A fitted model's guesses for materials that may not exist (not calculations):

Cu2La2O5 (I41/amd) by ML-r²SCAN+U → atomic volume 13.4 Å³/atom
Pd6Ca2P3 (P-62m) by ML-r2SCAN meta-GGA → Im ε_inter at ħω = 1.5 eV 23.9
Zn2SeO7Mo (P21) by ML-r2SCAN meta-GGA → ν 0.295
Zn3MnGe (Cmcm) by ML-r2SCAN meta-GGA → magnetization M 0.000 μB per atom